Machine-learning estimates, not calculations

With ML-predicted r2SCAN+rVV10, we obtain for Na(110)/ZrC(001) (remark: this method has passed no lab check, and failed one on pairs that react) a work of interfacial separation per unit area of 0.9 J m-2.